Surrogate-model predictions

[estimated DFT-HSE06] 3C-CSi, In_{C}-Ag_{C} complex (remark: shallow levels aren't counted): (+/0) defect level above the top of the valence band = 1.02 eV